According to ML-DFT (r2SCAN), Ti2Fe5CuB2 in P4/mbm, No. 127 has a current spin polarisation P of 31 %.

At the ML-DFT (r2SCAN) level, Pt2Al2O7 in Fd-3m, No. 227 shows an energy distance from the lowest conduction band to the next of 0.0 eV.

At the ML-DFT (r2SCAN) level, TiTaSi4 in Immm, No. 71 shows a Young modulus of 310 GPa.

At the ML-DFT (r2SCAN) level, Pb2CuTaTe5 in C2/m shows a magnetic moment per atom of 0.00 μB per atom.